Rough figures, taken from calculations and perturbed at random.

With the approximate r²SCAN functional, the solute-vacancy binding energy (positive if they attract) for Ru migration by the vacancy mechanism in Rh (Fm-3m, fcc, on Rh's site, paired with a vacancy of Rh) works out to about 0.00 eV.
As for the Cuᵢ–In_Hf center in m-HfO₂ (remark: the host may rearrange around In_Hf–Cu_i(-3); some electrons of In_Hf–Cu_i(-3) may be the host's own; a lower state of In_Hf–Cu_i(-3) may be missing), the binding energy (positive if they attract) (Fermi level at the conduction band's bottom) with approximate HSE comes out at 0.55 eV.
The approximate r²SCAN value of the free energy of segregation to grain boundaries for Al alloyed with H (T = 800 K) is about -0.28 eV.
For Cr/AlSb(001) (remark: this method failed a lab check: a barrier's change between two contacts on one III–V crystal; this method failed a lab check: a barrier's change between two nitrides or other such compounds on Si or Ge), the approximate r2SCAN with HSE06 band edges electron barrier is 1.42 eV.
Q: What is the approximate r2SCAN+rVV10 with HSE06 band edges conduction offset (film less substrate) for a film of PbZrO₃(001) [Pbam] on AgAlO₂(10-10) [P6₃/mmc]? A: 1.24 eV.
Here the hole barrier from the first layer into the second for AlAs0.4375Sb0.5625/Al0.0625Ga0.9375As0.4375Sb0.5625 on AlAs0.4375Sb0.5625(001) is given by approximate HSE06 + spin-orbit coupling as -0.7 eV.
What does approximate r²SCAN give for the metastable transition level above valence band (-1/-2) of the Cuᵢ–N_O center in sapphire (Al₂O₃) (remark: the host may rearrange around N_O–Cu_i(-2))? 6.3 eV.
Q: What is the approximate r²SCAN energy relative to the main interface site (in place of In, in the interior of In0.5Al0.5P) for an interfacial Sc impurity occupying the Al, Ga or In site in the In₀.₅Al₀.₅P-on-In₀.₅Ga₀.₅P(001) heterostructure (1.55 × 10¹⁴ atoms per square centimeter)? A: about 0.15 eV.
Next is vanadium migration by the interstitial mechanism in La2O3 (P-3m1, hexagonal, charge +2, unpaired electrons: 3) (remark: The lowest form's or the saddle's largest moves, in the smaller cell and then in HSE06, add up to over 0.8 Å, so HSE06's value is less sure), where approximate r²SCAN puts the migration barrier (within the (0 0 1) plane) at about 1.73 eV.
